Surrogate-model predictions

## polar orthorhombic HfO2 in Pca21, #29, defect pair of an aluminum-on-hafnium substitution and a niobium-on-hafnium substitution
ML-estimated HSE06 results
remark: shallow levels aren't counted
E(0/1-) - E_VBM: 4.12 eV